V$_2$MoO$_8$ [Cm, No. 8], paired V-on-Mo and Mo-on-V antisites, charge: 0; ML-r2SCAN meta-GGA; energy to exchange two nearby atoms: 0.1 eV
In3Pd [Pnma], Pd and In on each other's sites, charge: 0; ML-r2SCAN meta-GGA; energy to exchange two nearby atoms: 1.3 eV
LaAu$_3$Te$_4$O$_{12}$ [Im-3, No. 204], paired Au-on-Te and Te-on-Au antisites, charge: 0; ML-r2SCAN meta-GGA; energy to exchange two nearby atoms: 2.0 eV
orthopyroxene LiInGe$_2$O$_6$, paired Li-on-In and In-on-Li antisites, charge: 0; ML-r2SCAN meta-GGA; energy to exchange two nearby atoms: 1.2 eV
CuSe2 [Pa-3], Se and Cu on each other's sites, charge: 0; ML-r2SCAN meta-GGA; energy to exchange two nearby atoms: 2.1 eV
ZrNiIn [P-62m, No. 189], paired Ni-on-In and In-on-Ni antisites, charge: 0; ML-r2SCAN meta-GGA; energy to exchange two nearby atoms: 1.6 eV
CaPt2B [P6222], B and Pt on each other's sites, charge: 0; ML-r2SCAN meta-GGA; energy to exchange two nearby atoms: 2.9 eV
Ga$_5$As$_4$P [I-4, No. 82], paired As-on-Ga and Ga-on-As antisites, charge: 0; ML-r2SCAN meta-GGA; energy to exchange two nearby atoms: 2.8 eV
Fe$_3$Sn$_7$ [Im-3m, No. 229], paired Fe-on-Sn and Sn-on-Fe antisites, charge: 0; ML-r2SCAN meta-GGA; energy to exchange two nearby atoms: 2.1 eV
DyCrS$_3$ [Pnma, No. 62], paired Cr-on-Dy and Dy-on-Cr antisites, charge: 0; ML-r2SCAN meta-GGA; energy to exchange two nearby atoms: 2.8 eV
BaMgSi [P4/nmm, No. 129], paired Mg-on-Si and Si-on-Mg antisites, charge: 0; ML-r2SCAN meta-GGA; energy to exchange two nearby atoms: 2.9 eV
Zr$_3$HfO$_8$ [I-42m, No. 121], paired Hf-on-Zr and Zr-on-Hf antisites, charge: 0; ML-r2SCAN meta-GGA; energy to exchange two nearby atoms: 0.0 eV